At the ML-r2SCAN+rVV10 with HSE06 band edges level, Fm-3m Rb2PbCl6(111) on P63mc ZnS(10-10) [4H polytype] shows a VBO (Rb2PbCl6 − ZnS) of -1.54 eV.
At the ML-r2SCAN+rVV10 with HSE06 band edges level, a cubic ScF3 (110)/tetragonal AlInP2 (112) [zincblende (110)] heterostructure, coincidence cell 2 shows a VBO (ScF3 − AlInP2) of -5.85 eV.
At the ML-r2SCAN+rVV10 with HSE06 band edges level, an orthorhombic Sr2Ge (001)/monoclinic As2Se3 (010) heterostructure shows a VBO (Sr2Ge − As2Se3) of 0.93 eV.
According to ML-r2SCAN+rVV10 with HSE06 band edges, an orthorhombic ZnCl2 (100)/cubic CdTe (110) heterostructure has a VBO (ZnCl2 − CdTe) of -2.48 eV.
According to ML-r2SCAN+rVV10 with HSE06 band edges, a tetragonal BaMoO4 (001)/hexagonal BN (0001) heterostructure has a VBO (BaMoO4 − BN) of -1.33 eV.
According to ML-r2SCAN+rVV10 with HSE06 band edges, an orthorhombic CaSnO3 (010)/cubic ScN (100) heterostructure has a VBO (CaSnO3 − ScN) of -2.48 eV.
At the ML-r2SCAN+rVV10 with HSE06 band edges level, Pnma BaSi2O5(100) on Fm-3m NaF(100) shows a VBO (BaSi2O5 − NaF) of 1.61 eV.
According to ML-r2SCAN+rVV10 with HSE06 band edges, an orthorhombic BaCO3 (001)/hexagonal Ca5P3O12F (0001) heterostructure has a VBO (BaCO3 − Ca5P3O12F) of 0.51 eV.